Estimated by a model fitted to DFT

formula & functional & remark & work of separation (WoS) [J/m2] \\
\hline
orthorhombic GeS(001) on a cubic BeSe(100) substrate & ML-predicted r2SCAN+rVV10 & - & 0.43 \\
hexagonal Ti$_3$Al(0001) on a hexagonal Al$_5$C$_3$N(0001) substrate & ML-predicted r2SCAN+rVV10 & this method failed a lab check: work of separation & 2.07 \\